# Learned estimates of DFT results for possibly hypothetical materials (not first-principles results)

| Crystal | Space group | System | Theory | Remark | Result |
|---|---|---|---|---|---|
| cubic ordered MgTe₀.₈₇₅S₀.₁₂₅ | P4̄3m | - | ML-HSE | - | electronic permittivity 4.86 |
| MgMoN2 | P63/mmc | C on N's site | ML-HSE | further charges may be stable | transition level above valence band (0/-1) 0.02 eV |
| TiInSn | Cmce | - | ML-r²SCAN | - | predicted band gap 0.00 eV |
| a-Ga₂O₃-Y₂O₃ (molar ratio 95:5) | - | - | ML-HSE | a learned potential made the glass | predicted gap with tail states 4.13 eV |
| cubic barium stannate (BaSnO₃) | Pm3̄m | fluorine on the oxygen site (F(O)) | ML-r²SCAN with HSE06 band edges | further charges may be stable | transition level above valence band (+1/0) 2.50 eV |
| tetragonal Ag1 Cu1 F6 Fr2 | I4/mmm | - | ML-r²SCAN | - | predicted band gap 0.56 eV |
| ZrTiTe4 | P2/m | - | ML-r²SCAN+rVV10 | - | plasma frequency 2.19 eV |
| RbSr4Bi3Sb | Cmcm | (021) surface | ML-r²SCAN | - | surface energy 0.43 J/m² |
| Ni (001)/Pt₂Si (112) (ThH2 type) | - | - | ML-r²SCAN+rVV10 | this method failed a lab check | work of separation 3.83 J/m² |
| triclinic Br1 Cl3 Rb1 Sb1 | P1̄ | - | ML-r²SCAN+rVV10 | - | formation energy -1.44 eV per atom |
| monoclinic lithium orthotantalate (Li₃TaO₄) | C2/c | nitrogen on the oxygen site (N(O)), at the allowed chemical potentials that minimize its formation energy | ML-r²SCAN with HSE06 band edges | further charges may be stable | formation energy with Fermi level in mid gap 1.31 eV |
| tetragonal Ca3 La10 Lu2 Te20 Y1(211) surface | I4mm | - | ML-RPBE | - | adsorption energy of OH by RPBE -1.81 eV |
| a-SiO₂–Al₂O₃–Y₂O₃ (84.4 mol% SiO₂, 14.5 mol% Al₂O₃, 1.2 mol% Y₂O₃) | - | - | ML-r²SCAN | a learned potential made the glass | formation energy -2.96 eV/atom |
| rhombohedral magnesium cyanamide (MgCN₂) | R3̄m | C–N antisite pair, charge: 0 | ML-r²SCAN | - | energy to exchange two nearby atoms 3.24 eV |
| monoclinic K2 Pb1 S6 Sn2 | C2/m | - | ML-r²SCAN+rVV10 | without LO-TO splitting | highest zone-center phonon 311 cm⁻¹ |
| neodymium hafnate pyrochlore(211) surface | - | - | ML-r²SCAN | - | surface energy 1.71 J/m² |
| monoclinic Dy1 La1 Rb4 S8 Y2 | P2/m | - | ML-r²SCAN | 4f levels left out | predicted band gap 2.62 eV |
| a-Zr₀.₆₈La₀.₂₉Al₀.₀₃O₀.₉N₀.₆₃ | - | - | ML-r²SCAN with HSE06's shift | a learned potential made the glass; this method failed a lab check | predicted Tauc gap 3.18 eV |
| RhBi on AlGaN2(10-10) | - | - | ML-r²SCAN with HSE06 band edges | this method failed a lab check | electron barrier 2.28 eV |
| hexagonal Al1 C2 Ge1 Mn4(112̄0) surface | P6̄m2 | - | ML-r²SCAN | - | work function 4.19 eV |
| CaCe4Mg7As7P | Cmmm | (010) surface | ML-r²SCAN | - | work function 2.70 eV |
| tetragonal Ba2 Hf1 O4(100) surface | I4/mmm | - | an ML model of the study of adsorption in HSE06+D4 (starting from r²SCAN's structures) | - | adsorption energy of F by HSE06+D4 0.20 eV |
| AgFe electrode on amorphous SiO₂ | - | - | ML-r²SCAN | a learned potential made the glass; this method failed a lab check | effective work function 3.93 eV |
| monolayer arsenene/Pb (111) interface | - | - | ML-r²SCAN+rVV10 | - | unrelaxed work of separation 0.41 J/m² |
| trigonal Co1 N4 Ti6(0001) surface | P312 | - | ML-RPBE | - | adsorption energy of O by RPBE -2.79 eV |
| Os (0001)/LiTaO₃ (112̄0) (lithium niobate type) | - | - | ML-r²SCAN+rVV10 with HSE06 band edges | - | electron barrier 1.81 eV |
| monoclinic Ac1 Li1 O2 | P2₁/c | oxygen-site vacancy (V(O)) | ML-r²SCAN with HSE06 band edges | further charges may be stable | transition level above valence band (+1/0) 3.84 eV |
| InAlSb (In fraction 0.0625)/InAs heterostructure, strained to GaSb (001) | - | - | ML-HSE06 + spin-orbit coupling | this method failed a lab check | electron barrier from the first layer into the second -1.41 eV |
| tetragonal Ca1 Sn2 Te3 | I4/mmm | V(Ca) migration, ion charge: 2, path: the easiest | ML-r²SCAN+rVV10 on a learned potential's paths | - | migration barrier 1.28 eV |
| tetragonal CdGeAs₂ (100)/rhombohedral NaInSe₂ (101̄1) heterointerface | - | - | ML-r²SCAN+rVV10 with HSE06 band edges | - | valence offset (film less substrate) 1.38 eV |
| hexagonal Bi1 Cu1 In1(213̄0) surface | P6₃mc | - | ML-RPBE | - | adsorption energy of H by RPBE 0.31 eV |
| rhombohedral C8 Ge1 Si6 Sn1(101̄0) surface | R32 | - | ML-r²SCAN+rVV10 | - | surface energy 2.70 J/m² |